Calculated results with some random noise added

| Compound | Space group | Case | Functional | Remark | Result |
|---|---|---|---|---|---|
| monoclinic HfO2 | P21/c | H_i-O_i pair | approximate HSE06 | - | reaction energy gain for H_i(+1) + O_i(-2) → H_i–O_i(-1) 0.84 eV |
| 4H-SiC | - | P on Si's site next to interstitial C | approximate HSE06 | - | fixed-charge binding energy for P_Si(+1) + C_i(+1) → P_Si–C_i(+2) -0.43 eV |
| α-GaN | - | nearest-neighbor pair of the Ga vacancy and Zn in place of one Ga atom | approximate HSE06 | Zn_Ga–v_Ga(0) can rearrange into a lower defect; the host may rearrange around Zn_Ga–v_Ga(0); Zn_Ga–v_Ga can rearrange into a lower defect | binding energy (positive if they attract) (between neutral defects) 0.84 eV |